Pb2MgTeO6 in Fm-3m, N on O's site; ML-HSE06 (remark: further charges may be stable); transition level ε(+/0) measured from the VBM: 0.98 eV
Cd2Ge2As3P in C2, Tc(Cd) center; ML-r2SCAN+rVV10 with HSE06 band edges (remark: further charges may be stable); transition level ε(+/0) measured from the VBM: 0.43 eV
Mg2HgSe3 in Cc, Er(Hg) center; ML-HSE06 (remark: further charges may be stable; 4f levels left out); transition level ε(+/0) measured from the VBM: 2.20 eV
strontium sulfide (SrS) in Fm-3m, Cl(S) center; ML-DD-RSH-CAM (remark: further charges may be stable); transition level ε(+/0) measured from the VBM: 4.11 eV
Sr2ZrO4 in Pbam, Vac(O) center; ML-r2SCAN with HSE06 band edges (remark: further charges may be stable); transition level ε(+/0) measured from the VBM: 4.13 eV
lithium lanthanum tetraphosphate (LiLaP4O12) in C2/c, O(i) center; ML-HSE06 (remark: further charges may be stable); transition level ε(+/0) measured from the VBM: 1.81 eV
magnesium titanate (MgTiO3) in R3c, Al(Mg) center; ML-r2SCAN with HSE06 band edges (remark: further charges may be stable); transition level ε(+/0) measured from the VBM: 4.27 eV
high-barium disilicate, N(O) center; ML-r2SCAN with HSE06 band edges (remark: further charges may be stable); transition level ε(+/0) measured from the VBM: 0.89 eV
MgBe2Se3 in Cc, Se(Be) center; ML-r2SCAN+rVV10 with HSE06 band edges (remark: further charges may be stable); transition level ε(+/0) measured from the VBM: 0.88 eV
Zn3In2Te6 in R3, In vacancy; ML-r2SCAN+rVV10 with HSE06 band edges (remark: further charges may be stable); transition level ε(+/0) measured from the VBM: 0.27 eV
arsenic(V) oxide (As2O5) in P212121, Cl(O) center; ML-r2SCAN with HSE06 band edges (remark: further charges may be stable); transition level ε(+/0) measured from the VBM: 3.48 eV
Ca2Si in Pnma, P on Si's site; ML-HSE06 (remark: further charges may be stable); transition level ε(+/0) measured from the VBM: 0.69 eV